Q: What does ML-r2SCAN+rVV10 with HSE06 band edges give for interstitial Cu in Ba₂TiS₄ in No. 62 (at the allowed chemical potentials that minimize its formation energy) (remark: further charges may be stable)?
A: The formation energy with Fermi level in mid gap is 0.60 eV.

Task: estimate the ML-r2SCAN result for the (1 1 1) surface plane of AcIn₄Co₈Ni₆Ge in No. 59.
Answer: work function 3.92 eV

Q: What does ML-r2SCAN give for the (311) surface of Rb5PuO6 in C2/m (from the bulk band edges)?
A: The ionization potential is 3.72 eV.

Task: estimate the ML-r2SCAN result for NiPtTe₄ in No. 10.
Answer: mean linear thermal expansion at 300 K 12.6 ppm/K

Task: estimate the ML-r2SCAN+rVV10 result for the (010) surface of LaIn3Se6 in P1.
Answer: ionization potential 6.09 eV

Task: estimate the ML-r2SCANh result for NaNO₃ in No. 167 (remark: without LO-TO splitting).
Answer: highest zone-center phonon 1434 cm-1

Task: estimate the ML-r2SCAN result for SnGe₃S₄ in No. 6 (remark: without LO-TO splitting).
Answer: highest zone-center phonon 328 cm-1

Q: What does ML-r2SCAN give for the (0 1 6) surface plane of Y₄CuB₃ in No. 47?
A: The work function is 3.00 eV.

Q: What does ML-r2SCAN+U give for Ti4MnSn2O14 in P42nm?
A: The predicted band gap is 1.53 eV.

Q: What does ML-r2SCAN+U give for MgMnSiO4 in Pnma?
A: The bulk modulus is 127 GPa.

Q: What does ML-r2SCAN give for the (1 0 0) surface plane of Fe₃B in No. 223?
A: The work function is 4.28 eV.

Q: What does ML-HSE06 give for YScGeO₅ in No. 15?
A: The electronic permittivity is 3.51.

Task: estimate the ML-r2SCAN result for the (011̄1) surface plane of La₂O₂Te in No. 164 (from the bulk band edges).
Answer: ionization potential 4.35 eV

Task: estimate the ML-PBEsol + spin-orbit coupling result for Ti₂Pt in No. 139.
Answer: resistivity at 300 K 15.4 μΩ cm

Task: estimate the ML-r2SCAN result for the (0 1 3) surface plane of Li₄Sc₃Te₄ in No. 71.
Answer: surface energy 0.41 J/m2

Q: What does ML-r2SCAN with HSE06 band edges give for interstitial H in In₃PO₄ in No. 173 (remark: further charges may be stable)?
A: The transition level above valence band (+1/0) is 0.58 eV.

Task: estimate the ML-r2SCAN+rVV10 result for the lithiophosphate-type Li₃PO₄(010)/Ga(010) interface (remark: this method failed a lab check).
Answer: work of separation 0.34 J/m²

Task: estimate the ML-r2SCAN result for the interface between crystalline Ru₃Hf and a-SiO₂ (remark: a learned potential made the glass; this method failed a lab check).
Answer: effective work function 4.21 eV

Task: estimate the ML-r2SCAN result for ErGa₃ deposited on Si(001), with interfacial Te.
Answer: interface energy 0.69 J/m²

Q: What does ML-r2SCAN+rVV10 give for amorphous Ni58Ca42 oxynitride with 30% N (remark: a learned potential made the glass)?
A: The formation energy is -1.50 eV/atom.

Q: What does ML-r2SCAN give for the (0 0 1) surface plane of SmMg₂Si₂ in No. 139?
A: The work function is 3.13 eV.

Q: What does an ML model of a dielectric-dependent hybrid + spin-orbit coupling give for the β-Al₀.₇₅In₀.₅Ga₀.₇₅O₃/β-(Al₀.₂₅Ga₀.₇₅)₂O₃ heterojunction, coherently strained to (001)-oriented β-AlGaO₃ (remark: this method failed a lab check)?
A: The electron barrier from the first layer into the second is 0.48 eV.

Task: estimate the ML-r2SCAN+rVV10 result for amorphous C58B42 at 3.028 g/cm³ (remark: a learned potential made the glass).
Answer: Young's modulus 587 GPa

Task: estimate the ML-r2SCAN result for VTa8Ni18 in I4/mmm.
Answer: shear modulus 85 GPa